Estimates for ideal, clean interfaces

PbFCl-type LaSF(001) on zinc-blende ZnTe(100)
functional: ML-r2SCAN+rVV10
work of separation: 0.3 J m⁻²

tetragonal Pd4Se(001) on TiO2(112) [I41/amd]
functional: ML-r2SCAN+rVV10
remark: this method failed a lab check: work of separation
work of separation: 1.1 J m⁻²